Estimated by a model fitted to DFT

According to estimated r²SCAN, migration of the Cr interstitial in rutile GeO2 (triply positive) has a migration barrier of 1.66 eV.
At the ML-estimated r²SCAN level, diffusion of N-site P via N vacancies in rocksalt ZrN shows a migration barrier of 3.86 eV.
At the ML-predicted r²SCAN level, Zr migration by the interstitial mechanism in GaN (space group P63mc) (wurtzite, charge +2) shows a migration barrier of 1.83 eV.
At the ML-predicted r²SCAN level, As migration by the interstitial mechanism in SrTiO3 (space group I4/mcm) (tetragonal, charge +5) shows a migration barrier of 1.56 eV.